Estimates, from a fitted model

compound | ML-estimated volume per atom V₀ [Å³ per atom]
C4H6RuN2IF6 is 13.0
LaTlAg2S3 is 24
ErAuBi2 is 25
NaSmW2S8 is 23
Sr2CuRhO6 is 12.2
Rb3B6H12O4Br is 12.6
In2Pt0.9P0.1 is 21
Bi3Sb0.97Ta0.03O7 is 14.9
Fe0.85Co0.15H10N3O14 is 9.7
Sm6BTe6N3 is 26
SrV0.85Si0.15SeO5F is 13.9
NH4Cd2FeO3Cl2 is 13.0
FS5SeSrV is 22
La3CdGaSe7 is 27
triclinic Rb11H4Cl3NS (P-1, triclinic) is 31
Yb4P3H6Cl3O15 is 12.0
CsRb2RhF6 is 18.9
ZnSi6H12N4Cl2 is 14.1
Ga2Rh is 15.1
FeBAs2H5NO9 is 10.2
BaYNaTe3 is 34
Na3Cs0.02In0.98Cl6 is 25
iridium monophosphide is 14.3
Ba2NdTaO6 is 15.8
Ca7LaIn3Sn3O19 is 13.1
Pr4S3O10F6 is 13.5
Cs8SrO6F4 is 25
SrYB3O7 is 10.6
Ba3In3N5 is 19.4
BaOs4Sn12 is 23
Na2Zn2As3H3O12 is 11.5
Pt5H4S4Br2 is 17.5